Estimates, from a fitted model

Columns: ML-estimated formation enthalpy [eV/atom]; ML-estimated Debye temperature [K]; ML-estimated highest phonon frequency [cm⁻¹]
ReKS4: -0.67 170 501
F-43m Cs6PS5Br: -1.38 127 520
NaBaN: -0.36 222 421
Rb5B3WO10: -2.41 242 1374
Tl3RbSbBr7: -0.99 112 182
bismuth monosulfide: -0.30 165 248
Nd0.03Gd0.97CoO2.968: -2.60 474 669
MgNaN (#225): -0.54 603 482
Ge0.98Ba0.02S: -0.39 267 323
AsO3: -1.16 422 1020
Mg1.0165Co0.0535Ga1.94O4: -2.52 620 728
Sr8I2O13: -2.48 344 638
SrGa2Se4: -1.23 223 287
Si2Pt3: -0.65 276 415
Pm-3m Pt3C: 0.14 229 569
P-421c Fe4Se: -0.07 291 315
MgGe2Ag: -0.10 277 262
TeCl2O8: -0.24 221 1112
FeGd2O4: -3.11 373 636
Ibam K2ZnO2: -1.60 315 533
CaTe6O13: -1.37 261 775
P21/c RhBr3: -0.58 163 250
OsIn3NdS8: -0.96 253 377
MgCa2N2: -0.94 514 564
Au4Sc15: -0.47 269 247
Sb2Al: -0.16 246 279
Ga1.78Sn0.22O3: -2.19 533 797
Eu3O4F: -3.57 354 477
SnCaF4: -3.21 283 475
Pd2In: -0.58 236 203
Co3Al4Mn3O15: -2.41 639 741
ZrBa4O4: -2.69 242 422